Estimates for ideal, clean interfaces

When cubic gallium antimonide (110) on top of cubic bismuth stannate (110) is calculated with ML-predicted r2SCAN+rVV10, the work of separation is 0.6 J/m².
When orthorhombic chromium monoboride (010) on top of tetragonal niobium phosphide (001) is calculated with ML-predicted r2SCAN+rVV10, the work of separation is 4.55 J/m².
We ran ML-predicted r2SCAN+rVV10 on cubic gallium arsenide (100) on top of rhombohedral strontium cyanamide (01-12) and found that its work of separation is 0.76 J/m².
We ran ML-predicted r2SCAN+rVV10 on tetragonal hafnium oxide (001) on top of rhombohedral NaTmS2(10-14) and found that its work of separation is 0.75 J/m².
When tetragonal MnPd(101) on top of orthorhombic BaCu2S2(100) is calculated with ML-predicted r2SCAN+rVV10 (remark: this method failed a lab check: work of separation), the work of separation is 2.19 J/m².
When orthorhombic chromium tetraboride (101) on top of hexagonal Nb4AlC3(0001) is calculated with ML-predicted r2SCAN+rVV10, the work of separation is 4.99 J/m².
When hexagonal zirconium(0001) on top of cubic ErMg(100) is calculated with ML-predicted r2SCAN+rVV10, the work of separation is 2.59 J/m².
We ran ML-predicted r2SCAN+rVV10 on cubic lanthanum tristannide (110) on top of silica(100) [P4_12_12] (remark: this method failed a lab check: work of separation) and found that its work of separation is 2.54 J/m².
We ran ML-predicted r2SCAN+rVV10 on I4mm Pb2ZrTiO6(100) [perovskite (110)] on P-43m Cu3TaSe4(110) and found that its work of separation is 1.11 J/m².
When cubic LiGa(100) on top of cubic vanadium nitride (100) is calculated with ML-predicted r2SCAN+rVV10, the work of separation is 1.33 J/m².
We ran ML-predicted r2SCAN+rVV10 on cubic gadolinium oxide (110) on top of orthorhombic rhodium(III) oxide (010) and found that its work of separation is 2.07 J/m².
When hexagonal Ti2GaN(0001) on top of cubic LaCd(110) is calculated with ML-predicted r2SCAN+rVV10, the work of separation is 2.82 J/m².
When Pm-3m VRh3(100) on P-3m1 HfS2(0001) is calculated with ML-predicted r2SCAN+rVV10 (remark: this method failed a lab check: work of separation), the work of separation is 1.66 J/m².
When Pb(001) on CoSi2(110) (fluorite structure) is calculated with ML-predicted r2SCAN+rVV10 (remark: this method has passed no lab check, and failed one on pairs that react), the work of separation is 1.46 J/m².
We ran ML-predicted r2SCAN+rVV10 on Cmcm Pd3S(001) on F-43m ScNiBi(110) (remark: this method failed a lab check: work of separation) and found that its work of separation is 2.3 J/m².
When hexagonal beryllium(10-11) on top of monoclinic yttrium niobate (010) is calculated with ML-predicted r2SCAN+rVV10 (remark: this method failed a lab check: work of separation), the work of separation is 1.04 J/m².